| Crystal | Space group | Case | Theory | Remark | Result |
|---|---|---|---|---|---|
| R-3m RbErS2(10-14) on Fm-3m Ar(100), fit 3 | - | - | ML-r²SCAN+rVV10 with HSE06 band edges | 4f levels left out | ΔEv (RbErS₂ relative to Ar) 5.9 eV |
| BaNb₄O₆(001) on top of monoclinic HfO₂(111) | - | - | ML-r²SCAN+rVV10 with HSE06 band edges | this method failed a lab check | electron barrier height 1.3 eV |
| MgMo₂N₃ | P6₃/mmc | - | ML-r²SCAN | - | estimated energy band gap 0.0 eV |
| NaF(110) with a Ta(110) overlayer | - | - | ML-r²SCAN+rVV10 | this method failed a lab check | interface separation energy 0.9 J/m2 |
| W (tungsten) | - | dilute-limit Si incorporation | ML-r²SCAN | - | solution energy referenced to the solute's elemental chemical potential 0.5 eV |
| TiPd2Pt | Cmcm | - | ML-vdW-DF-cx | - | estimated energy band gap 0.0 eV |
| Sb₂TiV₅ | P4̄m2 | - | ML-r²SCAN | - | rigidity modulus 68 GPa |
| N impurity in Rh at T = 650 K | - | - | ML-r²SCAN | - | Gibbs energy of GB segregation -0.9 eV |
| Cu2Si5SnB12 | P-4m2 | - | ML-r²SCAN+rVV10 | - | rigidity modulus 124 GPa |
| CdNi₁₄O₁₆Zn | P4/mmm | - | ML-r²SCAN | - | ion-clamped dielectric constant (r²SCAN) 5.7 |
| Ga₂Te₃ (digallium tritelluride) | I4̄2d | - | ML-r²SCAN+rVV10 | - | estimated energy band gap 1.0 eV |
| PtGe₂(110) covered by HfSi₂(010), lattice match 3 | - | - | ML-r²SCAN+rVV10 | this method failed a lab check | work of separation per unit area 2.4 J/m2 |
| Cl₄Rb₂Yb | I4/mmm | - | ML-r²SCAN+rVV10 | - | electron band mass 0.4 mₑ |
| LaSi on InP(001) | - | - | ML-r²SCAN | - | interfacial energy γ -0.8 J/m2 |
| non-crystalline Al₁₉.₈Si₁₈.₃O₅₃.₃N₈.₇ | - | - | ML-r²SCAN with HSE06's shift | a learned potential made the glass; this method failed a lab check | estimated optical band gap Eg from the Tauc plot 5.8 eV |
| ZrO₂ with a Hf₃In metal gate, with 7 O/nm² at the interface | - | - | ML-r²SCAN | a learned potential made the glass | work per unit area to separate the interface without relaxation 3.6 J/m2 |